Formula  Symmetry  Theory  Hole effective mass [m_e]
BaAg10B16O18  Pbcn  ML-r2SCAN+rVV10  1.17
O6 Pu1 Y2  Pnnm  ML-r2SCAN meta-GGA  8.2